- CuPtS₂ (space group Cmme, No. 67): ML-r2SCAN+U formation energy -0.4 eV per atom
- ZrTe₅(010)/Mg₂Sn(110): ML-r2SCAN+rVV10 with HSE06 band edges (remark: this method failed a lab check) electron barrier 0.2 eV
- Te₀.₇₁As₀.₂₉ glass: ML-r2SCAN+D3 (remark: a learned potential made the glass) formation energy 0.1 eV/atom
- antimony (space group R-3m, No. 166), dilute solid solution of silicon: ML-r2SCAN+rVV10 heat of solution from its element 0.7 eV
- C49 zirconium disilicide(010) slab: an ML model of the study of adsorption in HSE06 (starting from r2SCAN's structures) adsorption energy of OH by HSE06 -0.9 eV
- CuSc₂S₄ (space group Pmma, No. 51): ML-hybrid DFT (HSE06) predicted band gap 0.0 eV
- amorphous Hf67Lu18La8Zr7 oxide: ML-r2SCAN with HSE06's shift (remark: a learned potential made the glass; this method failed a lab check) predicted Tauc gap 5.4 eV
- NaCrMo₂O₈ (space group I-4m2, No. 119): ML-r2SCAN+U and HSE06 static dielectric constant 10
- strontium pyroantimonate (space group Ima2, No. 46): ML-r2SCAN, quasi-harmonic to first order mean linear thermal expansion at 300 K by r2SCAN 7 10⁻⁶/K
- In₀.₃₆Sn₀.₃₄Zr₀.₃O₁.₈₂ glass: ML-DFT (r2SCAN) (remark: a learned potential made the glass) static dielectric constant 17
- MnMoGa₂(110) slab (space group P4/mmm, No. 123): ML-DFT (r2SCAN) surface energy 1.5 J/m²
- bismuth monotelluride (space group P6₃mc, No. 186): ML-r2SCAN+D4 shear modulus 13 GPa
- Sb₈O₈BrCl₃F₄(001) slab (space group Pm, No. 6): ML-r2SCAN+rVV10 surface energy 0.2 J/m²
- V2O5 (space group C2/m), S on O's site: ML-hybrid DFT (HSE06) (remark: further charges may be stable) transition level above valence band (+1/0) 2.3 eV
- Mg₀.₅₅Zn₀.₃₅Si₀.₁O₁.₁ glass: ML-r2SCAN+rVV10 (remark: a learned potential made the glass) formation energy -2.4 eV/atom
- RhAsS (space group P2₁/c, No. 14), interchange of one Rh atom and one As atom, charge: 0: ML-DFT (r2SCAN) energy to exchange two nearby atoms 4.0 eV
- C-type gadolinium oxide(111) slab, from the bulk band edges: ML-hybrid DFT (HSE06) ionization potential 6.6 eV
- TbAgTe₂ (space group P-42₁m, No. 113): ML-r2SCANh static dielectric constant 17
- La₃Tl (space group Pm-3m, No. 221): ML-DFT (r2SCAN) shear modulus 20 GPa
- Cs₂B₆H₆ (space group P6₃/mcm, No. 193): ML-DFT (r2SCAN) static dielectric constant 4.8
- Ag₂ZnSiTe₄(001) slab (space group I-42m, No. 121), from the bulk band edges: ML-hybrid DFT (HSE06) ionization potential 4.8 eV
- Al2BiP (space group I-42d), Sm on Al's site: an ML model of the study of a defect (r2SCAN+rVV10, against HSE06's band edges) (remark: further charges may be stable) defect's formation energy in mid-gap, under the growth that favours it 2.4 eV
- Pd₂RhTa₈ (space group P4/mmm, No. 123): ML-DFT (r2SCAN) predicted band gap 0.0 eV
- BaCu₂O₄ (space group C2/m, No. 12): ML-r2SCAN+rVV10 bulk modulus 61 GPa
- LaOF(100) deposited on CuGaSe₂(101): ML-r2SCAN+rVV10 (remark: this method failed a lab check) work of separation 0.7 J/m²
- LiV₂Zn₂P₄O₂₁ (space group Pnma, No. 62): ML-r2SCAN+U hole mass 9 m_e
- KTaₓNb₁₋ₓO₃ (x = 0.5)/KₓAg₁₋ₓNbO₃ (x = 0.5) on a (001) LaScO₃ substrate: an ML model of a dielectric-dependent hybrid+SOC (remark: this method failed a lab check) electron barrier from the first layer into the second -0.2 eV
- UTi₃Ga₄Ni₄Mo₁₀(110) slab (space group P2/m, No. 10): ML-DFT (r2SCAN) work function 4.2 eV
- tetragonal ZrO₂(100) on top of RbO(001): ML-r2SCAN+rVV10 with HSE06 band edges valence offset (film less substrate) -4.3 eV
- largely disordered Ni₃Zr on top of a-ZrO₂: ML-DFT (r2SCAN) (remark: a learned potential made the glass; this method failed a lab check) effective work function 3.8 eV
- Zr₆AlGe(0001) slab (space group P-6m2, No. 187): ML-RPBE adsorption energy of H by RPBE -1.1 eV
- NaCo4AlO8 (space group F-43m): ML-r2SCAN+U shear modulus 92 GPa